Surrogate-model predictions

Q: What does ML-estimated r2SCAN+rVV10 give for Pmmn CuTe(001) on Fm-3m Ac(110)?
A: The work of separation (WoS) is 1.7 J m-2.